## BiMg3LiTe2 [Pmn21], magnesium vacancy (V_Mg)
ML-hybrid DFT (HSE06) results
remark: further charges may be stable
charge-state transition level (1+/0) referenced to the VBM: 0.25 eV

## Lu3CeLi8Se12 [P-4m2]
ML-r²SCANh results
predicted energy gap: 0.36 eV

## Tl2Cr2AsO6 [C2/m]
ML-DFT (r2SCAN) results
predicted energy gap: 0.40 eV

## AgMg(110)/MoO2(100) (tugarinovite structure) interface
ML-r²SCAN+rVV10 results
remark: this method failed a lab check
interfacial cleavage energy: 1.64 J m⁻²

## (001)-oriented Re2CN3 surface [P21]
ML-DFT (r2SCAN) results
work function Φ: 5.49 eV

## BeMgO2 [R-3m], aluminum replacing beryllium (Al_Be)
ML-r²SCAN with HSE06 band edges results
remark: further charges may be stable
charge-state transition level (1+/0) referenced to the VBM: 6.54 eV

## ZrGe7H11SeNO3 [P-1]
ML-r²SCAN+rVV10 results
average electron effective mass: 1.06 mₑ

## SnPtCa2O6 [P21/c], carbon replacing oxygen (C_O)
ML-hybrid DFT (HSE06) results
remark: further charges may be stable
charge-state transition level (1+/0) referenced to the VBM: 1.36 eV

## YSb on H-terminated diamond(001)
ML-r²SCAN with HSE06 band edges results
remark: this method failed a lab check
Schottky barrier Φ_n: 3.94 eV

## ScB3O6 [C2/c]
ML-DFT (r2SCAN) results
modulus of elasticity in shear: 56 GPa

## fcc Au(110)/rhombohedral RbHoS2(0001) Schottky contact, lattice match 2
ML-r²SCAN+rVV10 with HSE06 band edges results
remark: this method failed a lab check; 4f levels left out
Schottky barrier Φ_n: 2.96 eV

## SrBa21Ge8P2O15 [P-3m1]
ML-DFT (r2SCAN) results
ε_s: 28.0